Within ML-DFT-r2SCAN, Lu2Hf3(100) [Cmme, #67] is found to have a surface energy of 1.16 J m⁻². K2LaC6S2(10-10) [P-3m1, #164] was studied in ML-r²SCAN+rVV10, where its surface energy equals 0.66 J m⁻². Within ML-DFT-r2SCAN, ScAg15 [P-6m2] is found to have a plasma frequency of 5.42 eV. Within ML-r²SCAN+rVV10, Sr3Sc2ZrP6 [C2/m, #12] is found to have a plasma frequency of 2.95 eV. The (011) surface of Ba3BeSn2N4 [P1] was studied in ML-r²SCAN+rVV10, where its surface energy equals 0.65 J m⁻². Within ML-r²SCAN+rVV10, tetragonal MnF2 (110) deposited on rhombohedral BaTiO3 (11-20) (remark: this method failed a lab check) is found to have an ideal work of separation (W_sep) of 1.47 J m⁻². Cr3Ge [P4/mmm, #123] was studied in ML-DFT-r2SCAN, where its modulus of rigidity (G) equals 90 GPa. Within ML-HSE06 with spin–orbit coupling, Al0.375Ga0.625Sb/In0.5Al0.5As0.625Sb0.375 on In0.875Ga0.125As(001) (remark: this method failed a lab check) is found to have a conduction-band edge of In0.5Al0.5As0.625Sb0.375 above that of Al0.375Ga0.625Sb of -0.47 eV.